A fitted model's guesses for known or invented materials

Calculations on bodieite (Bi2O10STe2) with ML-HSE06 hybrid DFT yield an electronic permittivity of 3.91. With ML-PBE0, we obtain for thallium zirconium fluoride (TlZrF5) (P21/c, monoclinic) an electronic permittivity of 2.72. Calculations on barium lanthanum copper oxide (Ba4La2Cu6O13) (Cmc21, orthorhombic) with ML-HSE06 hybrid DFT yield an electronic permittivity of 4.81. With ML-HSE06 hybrid DFT, we obtain for tantalum thorium sulfide (TaThS6) (Pm, monoclinic) an electronic permittivity of 6.78. With ML-r²SCAN and r²SCAN+rVV10, we obtain for As2SSeTe (Cc, monoclinic) an electronic permittivity of 14.2. With ML-HSE06 hybrid DFT, we obtain for CaSO4 (Pnma) an electronic permittivity of 2.58. With ML-HSE06, on the structure from r²SCAN, we obtain for Gd2HfO14Pb3U2 (Pmm2, orthorhombic) an electronic permittivity in HSE06 of 4.92. With ML-r2SCAN meta-GGA, we obtain for magnesium tin oxide (Mg3Sn2O7) (P-6m2, hexagonal) an electronic permittivity of 3.57.